* Sc6BiAl3P2 (C2/m, #12): ML-HSE06 hybrid DFT estimated electronic band gap 0.00 eV